Calculated results with some random noise added

approximate HSE06 predicts that the Ta-on-Hf substitution and a single Al atom replacing Hf on neighbouring sites in polar orthorhombic HfO2 (remark: some electrons of Al_Hf–Ta_Hf(-4) may be the host's own; Al_Hf–Ta_Hf(-4) may not be converged; some electrons of Al_Hf–Ta_Hf(-5) may be the host's own; Al_Hf–Ta_Hf(-5) may not be converged) has a thermodynamic -4/-5 level above the valence band of 5.94 eV.